cubic YP (100)/cubic ZnGa₂O₄ (100)
functional: ML-r²SCAN+rVV10 with HSE06 band edges
remark: this method failed a lab check
n-type Schottky barrier height: 0.74 eV

InSbSe3S in P1
functional: ML-r²SCAN+rVV10
electron effective mass: 0.55 m_e

Sr2SiS4 in Pnma, (010) surface, from the bulk band edges
functional: ML-HSE06 hybrid DFT
IP: 5.99 eV

monoclinic Bi₈Ni₈Se₅S₁₅(10-1) surface in #15
functional: ML-r²SCAN+rVV10
IP: 4.99 eV

rhombohedral Sm₂Si₃Bi₄Se₃S₈O₄ in #161
functional: ML-r²SCAN+U
effective mass of a hole (m*_h): 1.71 m_e

cubic SnF₃ (100)/kesterite Cu₂ZnSnS₄ (100)
functional: ML-r²SCAN+rVV10
remark: this method failed a lab check
ideal work of separation (W_sep): 0.41 J/m2

crystalline WOs on amorphous Al2O3 with 2 O/nm² between them
functional: ML-r2SCAN meta-GGA
remark: a learned potential made the glass; this method failed a lab check
effective work function (EWF): 4.73 eV

ML MoSe₂ with an amorphous Ge₀.₇Ba₀.₃O₁.₀₃N₀.₄₄ overlayer
functional: ML-r²SCAN with hybrid band edges
remark: a learned potential made the glass; this method failed a lab check
barrier height for electrons going from MoSe₂ to Ge₀.₇Ba₀.₃O₁.₀₃N₀.₄₄: 1.27 eV

hexagonal Al₃La₄BaSi₇(10-10) surface in #187
functional: ML-r2SCAN meta-GGA
work function: 3.21 eV

a-SiO₂/a-HfO₂ interface with Li–La oxide interlayer (cation ratio 75:25)
functional: ML-r2SCAN meta-GGA
remark: a learned potential made the glass; this method failed a lab check; the HfO2 is largely crystalline
threshold voltage shift ΔV_th: -0.836 V

tetragonal Al₂Ta₂ZrSr₄Ba₃O₁₇ in #87
functional: ML-r²SCAN+U
effective mass of a hole (m*_h): 2.30 m_e

orthorhombic Ni₄Cu₃Fe₂Ca₈AsN₆ in #47
functional: ML-r2SCAN meta-GGA
ΔE_f: -0.71 eV per atom

monolayer GaSe on Nb(110)
functional: ML-r²SCAN+rVV10
unrelaxed work of adhesion: 3.68 J/m2

crystalline Sr₃Mo on amorphous ZrO₂
functional: ML-r2SCAN meta-GGA
remark: a learned potential made the glass; this method failed a lab check
effective work function (EWF): 3.50 eV

rhombohedral FeGe₅₃ in #166
functional: ML-r2SCAN meta-GGA
rigidity modulus: 52 GPa

tetragonal CdPd₂Ca in #139
functional: ML-r2SCAN meta-GGA
bulk modulus B_0: 85 GPa